V2GaC(0001) on top of La2O2Te(102); ML-r2SCAN+rVV10 (remark: this method failed a lab check); work of separation 1.59 J/m²
amorphous Sb93Hf7 oxide; ML-r2SCAN+rVV10 (remark: a learned potential made the glass); density 5.90 g/cm³
PtS2 in P-3m1; ML-r2SCAN; electronic permittivity by r2SCAN 15.4
In0.1875Ga0.8125P0.5Sb0.5–ZnSSe (75% Se) heterointerface, coherently strained to (110)-oriented GaAs; ML-HSE06 with spin–orbit coupling (remark: this method failed a lab check); electron barrier from the first layer into the second 0.01 eV
Ni6BiSb5 in P-62m; ML-r2SCAN+rVV10; shear modulus 51 GPa
CTa2S6 in P-31m; ML-r2SCAN+rVV10; shear modulus 24.8 GPa
Mo3Os on an amorphous ZrO2 substrate, with 4.5 interfacial O atoms per nm²; ML-r2SCAN (remark: a learned potential made the glass; this method failed a lab check); effective work function 4.37 eV
C7H7N5O3 in P-1, (301) surface; ML-r2SCAN; surface energy 0.12 J/m2
SrZrO3–KNbO3 heterointerface, coherently strained to (001)-oriented YLuO3; an ML model of a dielectric-dependent hybrid with spin–orbit coupling (remark: this method failed a lab check); hole barrier from the first layer into the second -0.62 eV
Pd(111) on top of SrTe3(101) [P-421m]; ML-r2SCAN+rVV10 (remark: this method failed a lab check); work of separation 2.16 J/m²
75.8SiO2-19.3La2O3-5Y2O3 glass (mol%); ML-r2SCAN (remark: a learned potential made the glass); predicted gap with tail states 4.58 eV
stack of two CrSe2 monolayers; ML-r2SCAN+rVV10 (remark: this method failed a lab check); work of separation 0.441 J/m²
AlWN3 in R-3; ML-HSE06; predicted band gap 2.37 eV
CaZnFeF6 in P42nm; ML-r2SCAN+U; hole mass 42 m_e
Fe3C(010) on top of ilmenite-type CaSnO3(0001); ML-r2SCAN+rVV10 (remark: this method failed a lab check); work of separation 1.24 J/m²
InP(100) with a CuGaS2(101) overlayer; ML-r2SCAN+rVV10 with HSE06 band edges; valence offset (film less substrate) -0.17 eV
Ba2BiInTe5 in Cmc21; ML-HSE06; predicted band gap 1.37 eV
NbRh3(100)/cubic ZnS(110) Schottky contact; ML-r2SCAN+rVV10 with HSE06 band edges (remark: this method failed a lab check); electron barrier 1.20 eV
Ir(111)–single-layer h-BN interface; ML-r2SCAN+rVV10 with HSE06 band edges (remark: this method failed a lab check); electron barrier 3.76 eV
Zn4TeSe3 in P-43m, Pr on Zn's site; ML-r2SCAN+rVV10 with HSE06 band edges (remark: further charges may be stable; 4f levels left out); transition level above valence band (+1/0) 2.08 eV
BaNbO4 in P21/c; ML-r2SCAN+U (remark: without LO-TO splitting); highest zone-center phonon frequency 944 cm-1
FeIr on an amorphous SiO2 substrate; ML-r2SCAN (remark: a learned potential made the glass; this method failed a lab check); effective work function 4.64 eV
CaMoO4 in I41/a, F on O's site; ML-HSE06 (remark: further charges may be stable); transition level above valence band (+1/0) 3.53 eV
Rb3Ac2AuS4 in P21/m; ML-r2SCAN; formation energy -1.79 eV/atom